Compound; Space group; Functional; States at Fermi level [per eV per atom]
dinickel germanide; P4/nmm, No. 129; ML-DFT-r2SCAN; 0.240
Ca2PdAl3; P6/mmm; ML-DFT-r2SCAN; 0.442
Sr5Pb3; I4/mcm, No. 140; ML-DFT-PBEsol; 0.348
Ni2AgAu; R3m, No. 160; ML-DFT-r2SCAN; 0.71